Neural-network predictions for materials that may not exist (not calculations)

Within ML-r2SCAN meta-GGA, a neutral O vacancy in In2Sr3O6 (I4/mmm) (O-rich growth conditions) is found to have a formation energy of 3.75 eV.